ML estimates for possibly hypothetical materials (not simulated directly):

Calculations on Si₃Fe on an amorphous HfO₂ substrate with ML-DFT-r2SCAN (remark: a learned potential made the glass) yield a work per unit area to separate the interface without relaxation of 1.69 J m-2. With ML-DFT-r2SCAN, we obtain for TaY on an amorphous ZrO₂ substrate, interfacial oxygen 4.5 nm⁻² (remark: a learned potential made the glass) a work per unit area to separate the interface without relaxation of 4.16 J m-2. Calculations on crystalline IrPt on an amorphous ZrO₂ substrate with ML-DFT-r2SCAN (remark: a learned potential made the glass) yield a work per unit area to separate the interface without relaxation of 1.48 J m-2. With ML-DFT-r2SCAN, we obtain for ScMo on an amorphous HfO₂ substrate (remark: a learned potential made the glass) a work per unit area to separate the interface without relaxation of 3.71 J m-2. Calculations on crystalline RuTc on an amorphous ZrO₂ substrate with ML-DFT-r2SCAN (remark: a learned potential made the glass) yield a work per unit area to separate the interface without relaxation of 2.07 J m-2. Calculations on Y₃Cr on an amorphous HfO₂ substrate with ML-DFT-r2SCAN (remark: a learned potential made the glass) yield a work per unit area to separate the interface without relaxation of 3.79 J m-2. Calculations on Pt3Ni on amorphous HfO2 with 2 O/nm² between them with ML-DFT-r2SCAN (remark: a learned potential made the glass) yield a work per unit area to separate the interface without relaxation of 2.05 J m-2. Calculations on Ca₃V on an amorphous SiO₂ substrate with ML-DFT-r2SCAN (remark: a learned potential made the glass) yield a work per unit area to separate the interface without relaxation of 3.11 J m-2. With ML-DFT-r2SCAN, we obtain for crystalline Ti₃AlN₄ on an amorphous ZrO₂ substrate, interfacial oxygen 2 nm⁻² (remark: a learned potential made the glass) a work per unit area to separate the interface without relaxation of 3.99 J m-2. Calculations on MgZr on an amorphous ZrO₂ substrate with ML-DFT-r2SCAN (remark: a learned potential made the glass) yield a work per unit area to separate the interface without relaxation of 2.48 J m-2. Calculations on CdNb on an amorphous Al₂O₃ substrate, interfacial oxygen 4.5 nm⁻² with ML-DFT-r2SCAN (remark: a learned potential made the glass) yield a work per unit area to separate the interface without relaxation of 2.15 J m-2. Calculations on IrZn on an amorphous HfSiO₄ substrate, interfacial oxygen 7 nm⁻² with ML-DFT-r2SCAN (remark: a learned potential made the glass) yield a work per unit area to separate the interface without relaxation of 1.83 J m-2. Calculations on Hf₃Sc on an amorphous Al₂O₃ substrate with ML-DFT-r2SCAN (remark: a learned potential made the glass) yield a work per unit area to separate the interface without relaxation of 4.06 J m-2. Calculations on crystalline WGa on amorphous ZrO2 with 2 O/nm² between them with ML-DFT-r2SCAN (remark: a learned potential made the glass) yield a work per unit area to separate the interface without relaxation of 2.45 J m-2. With ML-DFT-r2SCAN, we obtain for largely disordered BaTa on an amorphous HfO₂ substrate (remark: a learned potential made the glass) a work per unit area to separate the interface without relaxation of 2.83 J m-2. With ML-DFT-r2SCAN, we obtain for CdTa on an amorphous HfO₂ substrate, interfacial oxygen 7 nm⁻² (remark: a learned potential made the glass) a work per unit area to separate the interface without relaxation of 2.75 J m-2. Calculations on Pt3La on amorphous HfO2 with 7 O/nm² between them with ML-DFT-r2SCAN (remark: a learned potential made the glass) yield a work per unit area to separate the interface without relaxation of 3.28 J m-2. Calculations on largely disordered RuZr on an amorphous HfO₂ substrate, interfacial oxygen 7 nm⁻² with ML-DFT-r2SCAN (remark: a learned potential made the glass) yield a work per unit area to separate the interface without relaxation of 3.70 J m-2. Calculations on Ta₃Mg on an amorphous HfO₂ substrate, interfacial oxygen 4.5 nm⁻² with ML-DFT-r2SCAN (remark: a learned potential made the glass) yield a work per unit area to separate the interface without relaxation of 3.25 J m-2. Calculations on crystalline TiN on an amorphous HfSiO₄ substrate with ML-DFT-r2SCAN (remark: a learned potential made the glass) yield a work per unit area to separate the interface without relaxation of 1.07 J m-2. With ML-DFT-r2SCAN, we obtain for RuTa on an amorphous ZrO₂ substrate, interfacial oxygen 4.5 nm⁻² (remark: a learned potential made the glass) a work per unit area to separate the interface without relaxation of 3.53 J m-2. Calculations on largely disordered Al₃Ru on an amorphous HfO₂ substrate with ML-DFT-r2SCAN (remark: a learned potential made the glass) yield a work per unit area to separate the interface without relaxation of 2.49 J m-2. With ML-DFT-r2SCAN, we obtain for largely disordered MnPt on an amorphous SiO₂ substrate (remark: a learned potential made the glass) a work per unit area to separate the interface without relaxation of 1.09 J m-2. With ML-DFT-r2SCAN, we obtain for WPt on an amorphous ZrO₂ substrate (remark: a learned potential made the glass) a work per unit area to separate the interface without relaxation of 2.50 J m-2.